Machine-learning estimates, not calculations

Calculations on a vacant Si site next to a Cr atom at an interstitial site in zinc-blende SiGe (an ordered alloy) with estimated HSE06 yield a defect-pair binding energy for v_Si(-1) + Cr_i(0) → v_Si–Cr_i(-1) of 2.29 eV.
With ML-HSE06, we obtain for a nearest-neighbor pair of a sodium interstitial and a fluorine atom occupying an arsenic site in cubic BAs (remark: shallow levels aren't counted) a ε(+2/+1) − E_V of 0.14 eV.